Estimated by a model fitted to DFT

tetragonal SrTiO3 [I4/mcm], Ag on Ti's site next to Mg on Sr's site; ML-hybrid DFT (HSE06); E_bind ((Ag_Ti-Mg_Sr)⁻³ formed from Ag_Ti⁻³ + Mg_Sr⁰, energy released on pairing) 0.13 eV
4H-SiC [P63mc], Be on Si's site next to Ti on C's site; ML-estimated hybrid DFT (HSE06); E_bind (neutral defects, energy released on pairing) 3.47 eV
ordered Hf₀.₅Zr₀.₅O₂ [Pc], copper–phosphorus defect pair (Cuᵢ–P_O), long-range-ordered alloy; ML-estimated hybrid DFT (HSE06); E_bind ((P_O-Cuᵢ)⁻² formed from P_O⁻¹ + Cuᵢ⁻¹, energy released on pairing) 0.68 eV
hafnia [Pca2₁], nitrogen–calcium defect pair (NO–CaHf); ML-estimated hybrid DFT (HSE06); E_bind ((Ca_Hf-N_O)⁻¹ formed from Ca_Hf⁻² + N_O⁺¹, energy released on pairing) 0.66 eV
2H-WS2 [P63/mmc], As on S's site next to P on W's site; ML-hybrid DFT (HSE06); E_bind ((As_S-P_W)⁻² formed from As_S⁻¹ + P_W⁻¹, energy released on pairing) -0.51 eV
beta-gallium(III) oxide [C2/m], copper–boron defect pair (Cuᵢ–B_Ga); surrogate hybrid DFT (HSE06); E_bind (Fermi energy at mid-gap, energy released on pairing) 0.69 eV
ZnTe [F-43m], I on Te's site next to interstitial vanadium (V, which isn't a vacancy); ML-hybrid DFT (HSE06); E_bind (neutral defects, energy released on pairing) 0.78 eV
zinc blende gallium arsenide, sodium–cadmium defect pair (NaGa–CdGa); ML-estimated hybrid DFT (HSE06); E_bind ((Cd_Ga-Na_Ga)⁻¹ formed from Cd_Ga⁻¹ + Na_Ga⁰, energy released on pairing) 0.16 eV
α-quartz SiO2 [P3221], Be on Si's site next to Mg on Si's site; surrogate hybrid DFT (HSE06); E_bind ((Be_Si-Mg_Si)⁻³ formed from Be_Si⁻¹ + Mg_Si⁻², energy released on pairing) -0.77 eV
alpha-quartz GeO2 [P3121], Al on Ge's site next to interstitial Ni; ML-predicted hybrid DFT (HSE06); E_bind (neutral defects, energy released on pairing) 2.55 eV
zinc-blende CdTe [F-43m], As on Te's site next to Ti on Cd's site; surrogate hybrid DFT (HSE06); E_bind (Fermi energy at mid-gap, energy released on pairing) 0.89 eV
3C-gallium phosphide, silicon–rhenium defect pair (SiP–ReGa); surrogate hybrid DFT (HSE06); E_bind ((Re_Ga-Si_P)⁻¹ formed from Re_Ga⁰ + Si_P⁻¹, energy released on pairing) 0.27 eV